Predictions of a model fitted to DFT for materials that may not exist (not first-principles results)

[ML-HSE06] Be2Zn3O5 (space group P3, trigonal): ΔH_f = -2.0 eV atom⁻¹
[ML-PBEsol] MgTi2B6 (space group P6/mmm): bulk resistivity at room temperature = 9 uOhm cm
[ML-HSE06 + SOC] Ge1−xSnx (x = 0.125)/Si1−xGex (x = 0.25) interface, (001) orientation, at the in-plane lattice constant of Si0.78125Ge0.21875 (remark: this method failed a lab check): hole barrier from the first layer into the second layer = 1.1 eV
[ML-r2SCAN] BiAl3O6 (space group C2), (20-1) surface: E_surf = 1.2 J m-2